Estimates, from a fitted model

PtBN (ML-estimated static dielectric constant: 11.6)

We take the ML-estimated static dielectric constant ε_s of La1.43Er0.57O3 (space group Ia-3) to be 14.3.

Here, CaSbO3 has an ML-estimated dielectric constant of 21.7.